| Formula | Symmetry | System | Method | Surface energy [J/m2] |
|---|---|---|---|---|
| IrSc4Ge | I422 | (1 1 0) slab | ML-r2SCAN | 1.31 |
| AlY3Ge2Si3 | Fdd2 | (3 1 1) slab | ML-r2SCAN | 0.86 |
| Mo4TiZr | F-43m | (1 0 0) slab | ML-r2SCAN | 2.87 |
| AlPd2 | P-3m1 | (10-10) slab | ML-r2SCAN | 1.67 |